Compound; Space group; Case; Functional; Ionization energy [eV]
AgKSe; Cmcm, no. 63; (111) facet, from the bulk band edges; ML-HSE06; 4.85